These calculated values have been blurred a little, so none is exact

* wurtzite AlN [P63mc], Mg on Al's site next to Zn on Al's site: approximate hybrid DFT (HSE06) binding energy E<sub>b</sub> (Mg<sub>Al</sub>′ + Zn<sub>Al</sub><sup>×</sup> → (Mg<sub>Al</sub>-Zn<sub>Al</sub>)′, positive = bound) 0.59 eV